# Properties predicted by machine learning for known or invented materials (not first-principles results)

At the ML-r2SCAN+rVV10 level, Gd2SnS3O2 in Cc (at 300 K) shows an isotopically pure lattice thermal conductivity of 2.36 W/mK.

According to ML-DD-RSH-CAM, F_O in AgBiO₂ in #194 (remark: further charges may be stable) has an E(0/1+) - E_VBM of 2.33 eV.

At the ML-r2SCAN with HSE06 band edges level, a La₂Sn₅ contact on H-terminated diamond (001) (remark: this method failed a lab check) shows an electron barrier height of 4.12 eV.

At the ML-r2SCAN with HSE06 band edges level, C on O's site in LuPO4 in I41/amd (in the growth that favours it most) (remark: further charges may be stable) shows a formation energy with the Fermi level at midgap of 4.52 eV.

According to ML-r2SCAN+rVV10, MgGa₃SnP₅ (0 0 1) in #1 has a γ_surf of 0.99 J/m2.

According to ML-HSE06 hybrid DFT, amorphous SiSrScOxNy (Si:Sr:Sc = 47:36:17, O:N = 78:22) (remark: a learned potential made the glass) has a predicted electronic gap counting tail states of 4.23 eV.

According to an ML model of a learned potential, amorphous SiTaAlOxNy (Si:Ta:Al = 64:29:7, O:N = 83:17) has a density of 3.92 g/cm3.

At the ML-r2SCAN+rVV10 level, the (110) surface of Pb3Bi3InF8 in P4332 shows a γ_surf of 0.30 J/m2.